formula; space group; theory; result
NpLa2N4; Pbam; ML-DFT (r2SCAN); hole mass 9.8 m_e
GaMg2SbO6; R3; ML-DFT (r2SCAN); mean lattice thermal conductivity with one isotope of each element at 300 K by the Boltzmann equation in r2SCAN 12.0 W/(m K)